| compound | symmetry | system | functional | remark | result |
|---|---|---|---|---|---|
| triclinic CuTi5S10(100) surface | P-1, triclinic | - | ML-r2SCAN | - | electron work function 5.3 eV |
| hexagonal SmCu3SiAg25(0001) surface | P-62m, hexagonal | - | ML-RPBE | - | DFT-RPBE adsorption energy E_ads of O -0.1 eV |
| tetragonal Bi3As(100) surface | I-4, tetragonal | - | ML-r2SCAN | - | electron work function 4.1 eV |
| Ca2IBr3 | P4/mmm | (101) surface | ML-r2SCAN | - | specific surface energy 0.2 J m-2 |
| Mo(110) on NaTaO3(001) (orthorhombic perovskite structure) | - | - | ML-r2SCAN+rVV10 with HSE06 band edges | - | electron injection barrier 0.1 eV |
| monoclinic Na2Li2NpO4(041) surface | C2/m, monoclinic | from the bulk band edges | ML-HSE06 | - | IP 3.5 eV |
| triclinic Bi25GaO39 | P1, triclinic | - | ML-r2SCAN | - | bulk elastic modulus 46 GPa |
| cubic Zn | I-43m, cubic | isolated W impurity | ML-r2SCAN | - | heat of solution with respect to the pure elemental solute 2.2 eV |
| Im-3m Mo(110) on P6/mmm LaGa2(10-12) | - | - | ML-r2SCAN+rVV10 | this method failed a lab check | ideal work of separation (W_sep) 3.1 J m-2 |
| oxygen in silver at 600 K | - | - | ML-r2SCAN | - | GB segregation free energy -0.4 eV |
| orthorhombic Ca3TaAs3O | Pnma, orthorhombic | - | an ML model of an optimally tuned hybrid with spin-orbit coupling | - | estimated energy gap 2.0 eV |
| trigonal YTh4Ti3Ga4Cu2 | P3, trigonal | - | ML-r2SCAN | - | bulk elastic modulus 85 GPa |
| monoclinic KMg2W2O10H3 | C2/m, monoclinic | - | ML-r2SCAN+U | - | heat of formation -2.2 eV/atom |
| amorphous Bi31Ge28Se41 | - | - | ML-r2SCAN | a learned potential made the glass | static relative permittivity εr 27 |
| ZnSe0.0625Te0.9375/Hg0.375Cd0.625Se on ZnTe(001) | - | - | ML-HSE06 + SOC | this method failed a lab check | conduction band offset Ec(second layer) − Ec(first layer) -1.6 eV |
| Cmcm ScSi(111) contact to Fm-3m ZrO2(111) | - | - | ML-r2SCAN+rVV10 with HSE06 band edges | this method failed a lab check | electron injection barrier 1.0 eV |
| monoclinic Ba2HfTiF10 | C2/c, monoclinic | - | ML-r2SCAN+U, with HSE06's ε∞ | - | static k value 10 |
| orthorhombic Rb2MoGeO4 | Cmc2_1, orthorhombic | neutral missing oxygen atom (VO), oxygen-rich environment | ML-r2SCAN+U | - | formation energy 4.7 eV |
| junction between Hg0.0625Zn0.9375S0.6875Te0.3125 and Cd0.125Mg0.875S0.9375Se0.0625 (substrate: GaAs(001)) | - | - | ML-HSE06 + SOC | this method failed a lab check | conduction band offset Ec(second layer) − Ec(first layer) 0.4 eV |
| monolayer SnO on HfTe2 | - | - | ML-r2SCAN+rVV10 with HSE06 band edges | this method failed a lab check | electron injection barrier 2.6 eV |
| hexagonal TaBi | P6_3/mmc, hexagonal | - | ML-r2SCAN | - | estimated energy gap 0.0 eV |
| tetragonal LaPdPO | P4/nmm, tetragonal | - | ML-HSE06 | - | estimated energy gap 0.0 eV |
| rhombohedral Ca3GeSe(11-20) surface | R-3m, rhombohedral | - | ML-r2SCAN | - | IP 2.7 eV |
| hafnium zirconium lanthanum oxide glass (Zr/(Hf+Zr+La) = 0.37, La/(Hf+Zr+La) = 0.16) | - | - | ML-r2SCAN+rVV10 | a learned potential made the glass | formation energy -3.7 eV/atom |
| trigonal KNa11Ag6F36(11-21) surface | P321, trigonal | - | ML-r2SCAN | - | specific surface energy 0.3 J m-2 |
| triclinic HgSbSe2 | P-1, triclinic | - | ML-HSE06 | - | estimated energy gap 1.3 eV |
| InAs0.1875P0.75Sb0.0625/In0.375Al0.625P on InP(110) | - | - | ML-HSE06 + SOC | this method failed a lab check | valence band offset Ev(first layer) − Ev(second layer) 0.4 eV |
| monoclinic CuZn3O3 | Pm, monoclinic | Cu_Zn–Zn_Cu double antisite, charge: 0 | ML-r2SCAN | - | close anti-site pair energy 0.2 eV |
| tetragonal NbInSb | P4/nmm, tetragonal | - | ML-HSE06 | - | estimated energy gap 0.0 eV |
| cubic Ba3GeO | Pm-3m, cubic | neutral missing oxygen atom (VO), oxygen-rich environment | ML-r2SCAN | - | formation energy 6.8 eV |
| Sc3Pt on amorphous HfO2 | - | - | ML-r2SCAN | a learned potential made the glass | work of separation with slabs frozen at the interface geometry 3.8 J m-2 |
| monoclinic Sr2CePtO6 | P2_1/c, monoclinic | - | ML-r2SCAN+U | without LO-TO splitting | highest optical phonon frequency at Γ 703 cm⁻¹ |